RbBa2AlTe4 [Pnma] by ML-r²SCAN+rVV10 => bulk modulus 24.4 GPa
AuPtTe<sub>4</sub> [C2/m, No. 12] by ML-r²SCAN+rVV10 => bulk modulus 61 GPa
Ba2ZrPt7Mn3 [I-4m2] by ML-r2SCAN => bulk modulus 108 GPa
Ga<sub>3</sub>AcH [Pm-3m, No. 221] by ML-r2SCAN => bulk modulus 66 GPa
AuTa<sub>6</sub>C<sub>5</sub> [P6<sub>3</sub>/mmc, No. 194] by ML-r2SCAN => bulk modulus 290 GPa
Bi<sub>4</sub>Pt<sub>3</sub> [C2/m, No. 12] by ML-r2SCAN => bulk modulus 93 GPa
B<sub>3</sub>AsO<sub>6</sub> [Pa-3, No. 205] by ML-r2SCAN => bulk modulus 8.5 GPa
Ni<sub>15</sub>GaCr<sub>21</sub>Sc<sub>28</sub> [Pm, No. 6] by ML-r2SCAN => bulk modulus 88 GPa
RhBa<sub>3</sub>C<sub>4</sub> [I4<sub>1</sub>md, No. 109] by ML-r²SCAN+rVV10 => bulk modulus 54 GPa
CsRbPtSe2 [Imm2] by ML-r²SCAN+rVV10 => bulk modulus 33.3 GPa
Zr<sub>4</sub>P<sub>2</sub>SbO [P-6m2, No. 187] by ML-r2SCAN => bulk modulus 141 GPa
LaMnAlGa3Sn3Rh [P-6] by ML-r2SCAN => bulk modulus 77 GPa